Approximate values from a learned model for real and hypothetical materials (not calculations).

With ML-r²SCAN, we obtain for TiP on Ge(110) an interfacial energy γ of 1.37 J m-2.
With ML-r²SCAN, we obtain for Sm$_{4}$Y$_{4}$Ho$_{12}$Te$_{9}$Se$_{3}$ [Pmmn, No. 59] a bare plasma frequency ω$_{pl}$ of 2.41 eV.
Calculations on a cubic RuAl(100)/InSe(0001) [P-6m2] Schottky contact with ML-r2SCAN+rVV10 with HSE06 band edges (remark: this method failed a lab check) yield an n-type Schottky barrier height of 0.50 eV.
Calculations on AgSr$_{2}$InS$_{4}$ [I-42m, No. 121] with ML-DD-r2SCANH with spin-orbit coupling yield an estimated E$_{gap}$ of 3.09 eV.